## cobalt diarsenide [P2₁/c], Ge at the As position
ML-r2SCAN with HSE06 band edges results
remark: further charges may be stable
charge-state transition level (0/−1) referenced to the VBM: 0.00 eV

## germanium disulfide [P2₁/c], P at the Ge position
ML-HSE06 results
remark: further charges may be stable
charge-state transition level (0/−1) referenced to the VBM: 2.51 eV